Estimated by a model fitted to DFT

ZnGaInO4 (P2/m, no. 10), Mg–Na complex (Mg_Zn–Na_i), modeled as an ordered alloy by ML-HSE → Eb (EF = Ev + Eg/2, energy cost of separating the pair) -0.01 eV